{"formula": "Ni9Ag2Si8", "sg": "P-31m, no. 162", "xc": "ML-r2SCAN", "electron-phonon resistivity at 300 K [micro-ohm cm]": 17}
{"formula": "Co3Hf12Li2SiGe3", "sg": "Immm, no. 71", "xc": "ML-r2SCAN", "electron-phonon resistivity at 300 K [micro-ohm cm]": 145}
{"formula": "Th3ZrNi4", "sg": "Pmm2", "xc": "ML-r2SCAN", "electron-phonon resistivity at 300 K [micro-ohm cm]": 39}
{"formula": "SnAl3Y3Sr9", "sg": "Pm-3m, no. 221", "xc": "ML-r2SCAN", "electron-phonon resistivity at 300 K [micro-ohm cm]": 133}
{"formula": "ScMg7Bi16O48", "sg": "Pm, no. 6", "xc": "ML-r2SCAN", "electron-phonon resistivity at 300 K [micro-ohm cm]": 55}
{"formula": "InHo", "sg": "Pm-3m, no. 221", "xc": "ML-PBEsol + SOC", "electron-phonon resistivity at 300 K [micro-ohm cm]": 30}
{"formula": "AlPdMgLi", "sg": "F-43m, no. 216", "xc": "ML-r2SCAN", "electron-phonon resistivity at 300 K [micro-ohm cm]": 5}
{"formula": "V4Ba", "sg": "Pmma, no. 51", "xc": "ML-r2SCAN", "electron-phonon resistivity at 300 K [micro-ohm cm]": 123}